Estimates for ideal, clean interfaces

film of CuInSe₂ (101) on CaCl₂ (100)
functional: surrogate r2SCAN+rVV10
ideal work of separation (W_sep): 0.42 J m-2

film of Tl (101̄0) on Li₂ZrF₆ (101̄0)
functional: surrogate r2SCAN+rVV10
remark: this method failed a lab check: work of separation
ideal work of separation (W_sep): 0.21 J m-2

Fe(110) on In2O3(11−20) (corundum structure)
functional: surrogate r2SCAN+rVV10
remark: this method failed a lab check: a work of adhesion's change between two substrates
separation work: 2.47 J m-2

film of LaCu₂ (0001) on CaO₂H₂ (0001)
functional: surrogate r2SCAN+rVV10
remark: this method failed a lab check: work of separation
ideal work of separation (W_sep): 0.49 J m-2

film of AlAs (100) on InP (100)
functional: surrogate r2SCAN+rVV10
ideal work of separation (W_sep): 2.28 J m-2

film of HfB₂ (101̄1) on MoSi₂ (110)
functional: surrogate r2SCAN+rVV10
ideal work of separation (W_sep): 3.81 J m-2

film of ZrGe₂ (001) on BiOF (001)
functional: surrogate r2SCAN+rVV10
remark: this method failed a lab check: work of separation
ideal work of separation (W_sep): 1.02 J m-2

film of IrO₂ (110) on LaMg₂ (100)
functional: surrogate r2SCAN+rVV10
ideal work of separation (W_sep): 4.32 J m-2

Fm-3m TaC(100) on Fm-3m PtSn2(110)
functional: surrogate r2SCAN+rVV10
ideal work of separation (W_sep): 1.31 J m-2

Pm-3m HoRh(110) on P4/nmm LaSF(001)
functional: surrogate r2SCAN+rVV10
remark: this method failed a lab check: work of separation
ideal work of separation (W_sep): 1.58 J m-2

film of FePt (100) on HfPdSn (110)
functional: surrogate r2SCAN+rVV10
remark: this method failed a lab check: work of separation
ideal work of separation (W_sep): 3.44 J m-2

Fm-3m Cu(110) on Fm-3m Co2MnAl(110)
functional: surrogate r2SCAN+rVV10
ideal work of separation (W_sep): 3.35 J m-2